Output of a DFT surrogate:

compound, space group, functional, bulk modulus [GPa]
Ta5Tl2Te2, "I4/mmm, No. 139", ML-r2SCAN, 52
Mg5Ti6Mn2Fe6Co5, "Cmmm, No. 65", ML-r2SCAN, 97